Surrogate-model predictions

compound; case; method; binding energy (positive if they attract) (Bi_Si(+1) + v_Si(-1) → Bi_Si–v_Si(0)) [eV]
4H-SiC; (Bi_Si–Vac_Si) defect complex; estimated HSE; 1.19